Neural-network predictions (not calculations).

[ML-r2SCAN+rVV10] Fdd2 Au2O3(110) on R-3m CsICl2(01-12), fit 2 (remark: this method failed a lab check): ideal work of separation (W_sep) = 1.05 J m⁻²